# Properties predicted by machine learning for real and hypothetical materials (not calculations)

ML-DFT-r2SCAN predicts that amorphous Si59Ta30Ti11 oxynitride with 36% N (remark: a learned potential made the glass) has a predicted electronic band gap taking tail states into account of 2.16 eV. ML-DFT-r2SCAN predicts that Si₀.₅₃Ti₀.₃₁Y₀.₁La₀.₀₆O₁.₇₅₂N₀.₁₁₂ glass (remark: a learned potential made the glass) has a predicted electronic band gap taking tail states into account of 2.80 eV. ML-DFT-r2SCAN predicts that amorphous Al56Tm25La19 oxynitride with 6% N (remark: a learned potential made the glass) has a predicted electronic band gap taking tail states into account of 3.59 eV. ML-DFT-HSE06 predicts that 63.9Al₂O₃-26.2SiO₂-9.8TiO₂ glass (mol%) (remark: a learned potential made the glass) has a predicted electronic band gap taking tail states into account of 4.58 eV. ML-r²SCAN+D3 predicts that Ge₃₂Si₁₄Ga₅₀S₄ glass (remark: a learned potential made the glass) has a predicted E_g (without band tails) of 1.57 eV. ML-DFT-r2SCAN predicts that amorphous Sb92Al8 oxide (remark: a learned potential made the glass) has a predicted electronic band gap taking tail states into account of 2.38 eV. ML-DFT-HSE06 predicts that 68.6SiO₂-18.3Al₂O₃-13MgO glass (mol%) (remark: a learned potential made the glass) has a predicted electronic band gap taking tail states into account of 5.67 eV. ML-DFT-r2SCAN gives amorphous Si64La26In10 oxynitride with 20% N (remark: a learned potential made the glass) a predicted electronic band gap taking tail states into account of 3.33 eV. ML-DFT-HSE06 gives amorphous As74La26 oxide (remark: a learned potential made the glass) a predicted electronic band gap taking tail states into account of 4.72 eV. ML-DFT-HSE06 gives amorphous Sr48La30Sb15Ti7 oxide (remark: a learned potential made the glass) a predicted electronic band gap taking tail states into account of 4.35 eV. ML-DFT-r2SCAN gives Si₀.₈₁Bi₀.₁₉O₁.₆₃₃N₀.₁₈₁ glass (remark: a learned potential made the glass) a predicted electronic band gap taking tail states into account of 3.00 eV. ML-r²SCAN+D3 predicts that amorphous Ge53Ga8Se18S21 (remark: a learned potential made the glass) has a predicted E_g (without band tails) of 1.40 eV.